Machine-learning estimates, not calculations

## MgPd (111)/hexagonal GaN (112̄0) junction
ML-estimated r²SCAN+rVV10 results
remark: this method failed a lab check: work of separation
work of separation per unit area: 1.99 J/m^2

## YNi₂ (111)/TbHg (100) junction
ML-estimated r²SCAN+rVV10 results
work of separation per unit area: 3.08 J/m^2

## VNi₃ (101)/Bi₂O₂Se (112) junction
ML-estimated r²SCAN+rVV10 results
remark: this method failed a lab check: work of separation
work of separation per unit area: 3.13 J/m^2

## Fm-3m Cu(111) on P4/mmm K2PtCl4(111)
ML-estimated r²SCAN+rVV10 results
remark: this method failed a lab check: work of separation
work of separation per unit area: 0.42 J/m^2